# Machine-learning estimates

melt-quenched amorphous (SnO2)0.94(HfO2)0.06 by ML-r2SCAN+rVV10 (remark: a learned potential made the glass) => Young's modulus 130 GPa
amorphous Si87Ba13 oxynitride with 29% N by ML-r2SCAN+rVV10 (remark: a learned potential made the glass) => Young's modulus 91 GPa
melt-quenched amorphous B79C21 (mass density 2.523 g cm⁻³) by ML-r2SCAN+rVV10 (remark: a learned potential made the glass) => Young's modulus 406 GPa
melt-quenched amorphous AlO0.502N0.665 by ML-r2SCAN+rVV10 (remark: a learned potential made the glass) => Young's modulus 207 GPa
amorphous B63Mg23Si14 oxynitride with 20% N by ML-r2SCAN+rVV10 (remark: a learned potential made the glass) => Young's modulus 70 GPa
melt-quenched amorphous (Al2O3)0.6(La2O3)0.32(Sc2O3)0.08 by ML-r2SCAN+rVV10 (remark: a learned potential made the glass) => Young's modulus 105 GPa
a-Mo51Ni38Co11 by ML-r²SCAN (remark: a learned potential made the glass; the modulus is about 15% above a fully relaxed glass's) => Young's modulus 162 GPa
amorphous Sn64As21La15 oxide by ML-r2SCAN+rVV10 (remark: a learned potential made the glass) => Young's modulus 101 GPa
amorphous Al62B38 oxide by ML-r2SCAN+rVV10 (remark: a learned potential made the glass) => Young's modulus 111 GPa
melt-quenched amorphous As6Te11Se83 by ML-r2SCAN+rVV10 (remark: a learned potential made the glass) => Young's modulus 12.9 GPa
amorphous V29Ge4Se67 by ML-r2SCAN+rVV10 (remark: a learned potential made the glass) => Young's modulus 27.8 GPa
amorphous Fe33Te28Nb27Ti12 oxide by ML-r2SCAN+rVV10 (remark: a learned potential made the glass) => Young's modulus 69 GPa
melt-quenched amorphous 59.5TiO2·32.4SiO2·8.1Al2O3 by ML-r2SCAN+rVV10 (remark: a learned potential made the glass) => Young's modulus 95 GPa
melt-quenched amorphous Ge51Te26Se23 by ML-r2SCAN+rVV10 (remark: a learned potential made the glass) => Young's modulus 30.8 GPa
amorphous Al35Ti35La30 oxide by ML-r2SCAN+rVV10 (remark: a learned potential made the glass) => Young's modulus 105 GPa
melt-quenched amorphous Ge57As12Se31 by ML-r2SCAN+rVV10 (remark: a learned potential made the glass) => Young's modulus 44.9 GPa
melt-quenched amorphous 69.3SiO2·26.1La2O3·4.6In2O3 by ML-r2SCAN+rVV10 (remark: a learned potential made the glass) => Young's modulus 76 GPa
amorphous As32Ge38Te30 by ML-r2SCAN+rVV10 (remark: a learned potential made the glass) => Young's modulus 33.2 GPa
melt-quenched amorphous Si0.63Ca0.37O0.652N0.652 by ML-r2SCAN+rVV10 (remark: a learned potential made the glass) => Young's modulus 116 GPa
melt-quenched amorphous 87.4TeO2·6Na2O·3.3P2O5·3.3BaO by ML-r2SCAN+rVV10 (remark: a learned potential made the glass) => Young's modulus 42.2 GPa
melt-quenched amorphous Si0.59Ca0.41O0.636N0.636 by ML-r2SCAN+rVV10 (remark: a learned potential made the glass) => Young's modulus 113 GPa
amorphous Hf18Co33C37N12 at 2.683 g/cm³ by ML-r2SCAN+rVV10 (remark: a learned potential made the glass) => Young's modulus 260 GPa
amorphous B65Al35 oxynitride with 10% N by ML-r2SCAN+rVV10 (remark: a learned potential made the glass) => Young's modulus 71 GPa
amorphous Ta60H40 at 2.166 g/cm³ by ML-r2SCAN+rVV10 (remark: a learned potential made the glass) => Young's modulus 181 GPa